Estimates, from a fitted model

# ML-estimated relative permittivity; ML-estimated Debye temperature [K]; ML-estimated formation enthalpy [eV/atom]; ML-estimated band gap [electron-volts]; ML-estimated coefficient of thermal conductivity [W/(cm K)]
CrAsSe3 is 17.5 226 -0.43 0.78 0.0197
Cd₀.₉₇Zn₀.₀₃As₂ is 17.1 215 -0.09 1.0 0.0193
Ba₀.₉₄La₀.₀₆SnO₃ is 20.1 504 -2.62 3.6 0.062
Ti0.25Zr0.25Pd0.25Pb0.0725Sn0.1775O2 is 29.1 480 -2.29 2.1 0.0324
Cs₂HClO is 7.3 135 -1.70 5.0 0.0061
NdBi₄SeBrO₆ is 38.7 228 -1.68 1.5 0.0097
Ce2CSeO4 is 13.9 322 -2.82 2.8 0.0249
KSC₀.₉₈Hf₀.₀₂N is 7.0 201 -0.48 4.6 0.0147
Rb2Al2O(VO4)2 is 7.3 370 -2.78 3.3 0.0236
SmPdSbO6 is 13.3 402 -1.95 2.0 0.054
K₉GeNSeC₂ is 9.4 197 -0.35 1.5 0.0090
NaSr₃SbO₆ is 13.8 413 -2.65 4.2 0.0175
Ba₅Ta₃P₃O₂₀ is 16.1 345 -3.18 4.3 0.0190
NaH₅Se₆N₂O₆ (C2, #5) is 6.6 214 -0.56 3.1 0.0105
LuYb₂Fe₃O₉ is 28.3 455 -2.77 2.0 0.0382
SrLiCd2C4N5 is 6.5 213 -0.18 4.8 0.0177